Surrogate-model predictions

Compound	Symmetry	System	Functional	Remark	Result
cubic Y2O3	-	yttrium vacancy next to a carbon interstitial	ML-estimated HSE06	shallow levels aren't counted	E(-1/-2) − E_VBM 4.19 eV
α-quartz SiO2	P3221	first-neighbour pair formed by the Hf_Si substitutional defect and an interstitial C atom	surrogate HSE06	shallow levels aren't counted	thermodynamic charge transition level (+2/+1) from the valence band 2.09 eV
monoclinic ZrO2	-	Re_Zr-H_i pair	ML-predicted HSE06	shallow levels aren't counted	location of ε(-1/-2) above the valence band edge 4.85 eV
2H-WSe2	P63/mmc	Mg_W-H_i complex	ML-estimated HSE06	shallow levels aren't counted	location of ε(-1/-2) above the valence band edge 0.77 eV